Approximate values from a learned model for possibly hypothetical materials.

Q: What does ML-r2SCAN+rVV10 give for the Li3PO4(110)/Zn(0001) interface (remark: this method failed a lab check)?
A: The work of separation is 0.4 J/m².